crystal; space group; system; method; remark; result
a-SiO2/a-HfO2 interface with Mg–Gd oxide interlayer (cation ratio 50:50); -; -; ML-r²SCAN; "a learned potential made the glass; this method failed a lab check; the HfO2 is largely crystalline"; threshold voltage shift -0.399 V
Sr12Ga14O33 (strontium gallium oxide); I-4, No. 82; -; ML-r²SCAN; -; K_0 85 GPa
Ag2ZnSiTe4; I-4, No. 82; Ni interstitial defect (Ni_i); an ML model of the study of a defect (r²SCAN, against HSE06's band edges); further charges may be stable; ΔH_f of the defect at E_F = E_VBM + E_g/2 in its most favorable growth limit 1.60 eV
Ga; I41/amd; dilute Ru solute; ML-r²SCAN; -; impurity solution energy relative to its pure element -0.49 eV
BiBMo3O12; C2/c, No. 15; -; ML-r²SCAN; -; hole eff. mass 3.06 mₑ
Rb2SeI6; Fm-3m, No. 225; -; ML-r²SCAN+rVV10; -; hole eff. mass 1.01 mₑ
LiF(100)/CsPbF3(100), fit 3; -; -; ML-r²SCAN+rVV10 with HSE06 band edges; -; valence band offset E_v(LiF) − E_v(CsPbF3) -4.23 eV
Mg3Ta2O8 (magnesium tantalum oxide); Cmce, No. 64; (010) surface, from the bulk band edges; ML-HSE; -; E_vac − E_VBM 8.96 eV
Pb(OH)Br; Pnma; -; ML-HSE06 with spin-orbit coupling where it matters; -; average electron effective mass 0.67 mₑ
LaGeTe; Pbca, No. 61; -; ML-HSE; -; estimated electronic band gap 0.10 eV
Ba2ZnCrN4 (barium zinc chromium nitride); Pmn21, No. 31; -; ML-r²SCAN; -; formation energy per atom -0.73 eV per atom
interface between RhGe and O-terminated diamond(110); -; -; ML-r²SCAN; -; specific interfacial energy 1.26 J/m²